Surrogate-model predictions

We ran estimated DFT-HSE06 on the tungsten-tungsten pair (W_Hf–W_Hf) in baddeleyite-type HfO2 and found that its binding energy of the complex (W_Hf[−] + W_Hf[−] → (W_Hf–W_Hf)[2−], > 0 is attractive) is 0.15 eV.

When the nickel-gallium pair (Ni_La–Ga_Al) in rhombohedral perovskite AlLaO3 is calculated with surrogate DFT-HSE06 (remark: shallow levels aren't counted), the trap level E_t − E_v (2−/3−) is 4.79 eV.

When Be on Al's site next to F on O's site in alpha-Al2O3 (R-3c) is calculated with ML-predicted DFT-HSE06 (remark: shallow levels aren't counted), the trap level E_t − E_v (2+/+) is 0.39 eV.

When diffusion of silicon-site tantalum via silicon vacancies in C54 Si2Ti is calculated with ML-DFT-r2SCAN, the migration barrier is 1.77 eV.

We ran surrogate DFT-HSE06 on Ga on Si's site next to Se on Si's site in diamond cubic Si (Fd-3m) and found that its binding energy of the complex (Fermi energy at mid-gap, > 0 is attractive) is 1.38 eV.

We ran estimated DFT-HSE06 on the lithium-silver pair (Li_i–Ag_Ga) in monoclinic Ga2O3 (remark: shallow levels aren't counted) and found that its trap depth E_c − E_t (2+/+) is 3.88 eV.

When Li_i diffusion in ordered zinc-blende In0.5Ga0.5As (q = +1) is calculated with estimated DFT-r2SCAN, the migration barrier is 0.53 eV.

We ran ML-predicted DFT-HSE06 on the vacancy-germanium pair (V_Zn–Ge_Zn) in zinc-blende SZn (remark: shallow levels aren't counted) and found that its trap level E_t − E_v (0/2−) is 2.59 eV.

We ran estimated DFT-HSE06 on diffusion of zirconium-site niobium via zirconium vacancies in tetragonal O2Zr (q = -3) and found that its migration barrier is 3.42 eV.

We ran estimated DFT-HSE06 on the niobium-carbon pair (Nb_B–C_B) in h-BN (remark: shallow levels aren't counted) and found that its trap level E_t − E_v (3+/2+) is 0.73 eV.

When the vacancy-carbon pair (V_O–C_Sc) in cubic O3Sc2 is calculated with ML-DFT-HSE06, the binding energy of the complex (neutral pair from neutral constituents, > 0 is attractive) is 2.21 eV.

We ran estimated DFT-HSE06 on Au on C's site next to B on C's site in C (Fd-3m) (remark: shallow levels aren't counted) and found that its trap level E_t − E_v (−/2−) is 3.41 eV.

We ran surrogate DFT-HSE06 on the iron-chlorine pair (Fe_i–Cl_i) in 3C-CSi (F-43m) (remark: shallow levels aren't counted) and found that its trap level E_t − E_v (3+/2+) is 0.05 eV.

We ran estimated DFT-HSE06 on Ti migration by the interstitial mechanism in ZnO (P63mc) (wurtzite, charge +2) and found that its migration barrier is 1.17 eV.

We ran surrogate DFT-HSE06 on the vacancy-tungsten pair (V_Ga–W_Ga) in GaAs (gallium arsenide) and found that its binding energy of the complex (W_Ga[+] + V_Ga[2−] → (W_Ga–V_Ga)[−], > 0 is attractive) is 1.43 eV.

We ran ML-DFT-HSE06 on the beryllium-beryllium pair (Be_Si–Be_Si) in quartz (O2Si) (P3221) and found that its binding energy of the complex (Fermi energy at mid-gap, > 0 is attractive) is -1.01 eV.

When the iron-cadmium pair (Fe_i–Cd_B) in cubic AsB is calculated with estimated DFT-HSE06, the binding energy of the complex (Cd_B[0] + Fe_i[+] → (Cd_B–Fe_i)[+], > 0 is attractive) is 1.03 eV.

We ran ML-DFT-r2SCAN on Co_i diffusion in orthorhombic F3Y (q = +1) and found that its migration barrier is 1.03 eV.

We ran ML-DFT-r2SCAN on O_i diffusion in bulk 2H-MoS2 (q = 0) and found that its migration barrier is 1.42 eV.

When the manganese-vacancy pair (Mn_i–V_O) in A-type La2O3 is calculated with ML-estimated DFT-HSE06 (remark: shallow levels aren't counted), the trap level E_t − E_v (2+/+) is 3.67 eV.

We ran ML-DFT-HSE06 on the barium-silver pair (Ba_Zn–Ag_Zn) in InGaZnO4 (indium gallium zinc oxide) (P2/m) (modeled as an ordered alloy) and found that its binding energy of the complex (Ag_Zn[0] + Ba_Zn[0] → (Ag_Zn–Ba_Zn)[0], > 0 is attractive) is 0.22 eV.

We ran ML-predicted DFT-HSE06 on Ga on W's site next to Zn on W's site in 2H-WS2 (P63/mmc) and found that its binding energy of the complex (Ga_W[−] + Zn_W[0] → (Ga_W–Zn_W)[−], > 0 is attractive) is 0.47 eV.

We ran surrogate DFT-r2SCAN on Co_i diffusion in rutile O2Sn (q = +1) and found that its migration barrier is 0.43 eV.

We ran ML-DFT-HSE06 on Ta_i diffusion in zircon-type O4SiZr (q = +5) and found that its migration barrier is 1.17 eV.